Learned estimates of DFT results for real and hypothetical materials

ML-r²SCAN run on In3Ga3Fe4Cu2O12 in P-3m1, trigonal finished: lattice contribution to the thermal conductivity at 300 K (directional average, single isotope per element, r2SCAN + BTE) = 10.7 W/m·K
ML-r²SCAN run on BaSc2F8 in C2/m finished: lattice contribution to the thermal conductivity at 300 K (directional average, single isotope per element, r2SCAN + BTE) = 3.06 W/m·K
ML-r²SCAN run on HfTaO3N in P21/c, monoclinic finished: lattice contribution to the thermal conductivity at 300 K (directional average, single isotope per element, r2SCAN + BTE) = 9.5 W/m·K
ML-r²SCAN run on Mn9P14H6C2N24O8 in P-1, triclinic finished: lattice contribution to the thermal conductivity at 300 K (directional average, single isotope per element, r2SCAN + BTE) = 5.6 W/m·K
ML-r²SCAN+rVV10 run on RbNdS2 in C222, at 300 K finished: isotopically pure κ_ph = 3.14 W/m·K
ML-r²SCAN+rVV10 run on In2Ga4S9 in P-4n2, tetragonal, 300 K finished: isotopically pure κ_ph = 3.7 W/m·K
ML-r²SCAN run on Sr16Te7SeO40 in P21, at 300 K finished: isotopically pure κ_ph = 1.03 W/m·K
ML-r²SCAN run on Tb7Au3O12 in P31m, trigonal, temperature: 300 finished: lattice contribution to the thermal conductivity at 300 K (directional average, single isotope per element, r2SCAN + BTE) = 3.9 W/m·K
ML-r²SCAN run on ScIn3S6 in R-3, rhombohedral, 300 K finished: isotopically pure κ_ph = 2.66 W/m·K
ML-r²SCAN run on Ag12HgS6 in R-3 finished: lattice contribution to the thermal conductivity at 300 K (directional average, single isotope per element, r2SCAN + BTE) = 0.315 W/m·K
ML-r²SCAN run on Cd2TiO4 in Pnma finished: lattice contribution to the thermal conductivity at 300 K (directional average, single isotope per element, r2SCAN + BTE) = 3.9 W/m·K
ML-r²SCAN+rVV10 run on Ca4TeSe2S in P-4m2, tetragonal finished: lattice contribution to the thermal conductivity at 300 K (directional average, single isotope per element, r2SCAN + BTE) = 5.3 W/m·K